Rough figures, taken from calculations and perturbed at random

hexagonal gallium nitride, As_N-Be_i / approximate HSE06 hybrid DFT / pairing energy (Fermi level at the valence band maximum, energy released on pairing): -0.37 eV
m-hafnium oxide, Lu_Hf-Nb_Hf / approximate HSE06 hybrid DFT / pairing energy (Fermi level in the middle of the gap, energy released on pairing): 0.04 eV